Machine-learning estimates, not calculations

α-aluminum oxide, nearest-neighbor F_O–B_Al pair by ML-estimated DFT-HSE06 -> binding energy (positive if they attract) (Fermi level at the valence band's top) -0.08 eV
InP (indium phosphide), C–vacancy pair moving on the P sublattice, charge state 0 by ML-DFT-r2SCAN -> migration barrier 2.23 eV
SiC (silicon carbide) in F-43m, Ni–vacancy pair moving on the Si sublattice, 3C, charge state +2 by ML-DFT-r2SCAN -> migration barrier 5.59 eV
Y3Al5O12 in Ia-3d, In migration by the interstitial mechanism, garnet, charge +1 by ML-predicted DFT-r2SCAN -> migration barrier 0.67 eV
GaAs (gallium arsenide), nearest-neighbor Sb_Ga–P_As pair by ML-DFT-HSE06 -> binding energy (positive if they attract) (Fermi level at the conduction band's bottom) 0.27 eV
ZrSiO4 in I41/amd, Be on Zr's site next to K on Zr's site by estimated DFT-HSE06 (remark: shallow levels aren't counted) -> transition level above valence band (-2/-3) 1.84 eV
hafnon (hafnium silicate), nearest-neighbor Ge_Si–B_Si pair by ML-estimated DFT-HSE06 -> binding energy (positive if they attract) (between neutral defects) 0.13 eV
C-type yttria, nearest-neighbor Te_O–B_Y pair by ML-DFT-HSE06 (remark: shallow levels aren't counted) -> transition level above valence band (0/-2) 5.13 eV
rhombohedral perovskite LAO, nearest-neighbor P_La–F_O pair by surrogate DFT-HSE06 (remark: shallow levels aren't counted) -> transition level above valence band (+1/-1) 3.99 eV
diamond cubic Si in Fd-3m, Bi on Si's site next to interstitial Cl by estimated DFT-HSE06 -> binding energy (positive if they attract) (Fermi level at mid-gap) -0.37 eV
wurtzite AlN in P63mc, K on Al's site next to interstitial Al by surrogate DFT-HSE06 -> binding energy (positive if they attract) (K_Al(-2) + Al_i(+1) → K_Al–Al_i(-1)) 1.97 eV
GaN (gallium nitride), nearest-neighbor Ga_i–Cl_i pair by estimated DFT-HSE06 -> binding energy (positive if they attract) (Fermi level at mid-gap) 0.43 eV
m-zirconium dioxide, nearest-neighbor Zn_Zr–In_Zr pair by ML-DFT-HSE06 -> binding energy (positive if they attract) (In_Zr(+1) + Zn_Zr(+1) → In_Zr–Zn_Zr(+2)) 0.63 eV
rutile tin dioxide in P42/mnm, nearest-neighbor S_O–P_Sn pair by ML-estimated DFT-HSE06 (remark: shallow levels aren't counted) -> transition level above valence band (+7/+5) 0.35 eV
HfZrO4 (HZO) in Pc, nearest-neighbor Sc_Zr–N_O pair, chemically ordered alloy by ML-DFT-HSE06 (remark: shallow levels aren't counted) -> transition level above valence band (+3/+2) 1.52 eV
Si2N2O in Cmc21, Cd on Si's site next to P on Si's site by estimated DFT-HSE06 -> binding energy (positive if they attract) (Fermi level at the conduction band's bottom) -1.65 eV